Values estimated by a neural network for known or invented materials.

1. Ba₃NTe (space group No. 131): ML-PBEsol bulk modulus 36 GPa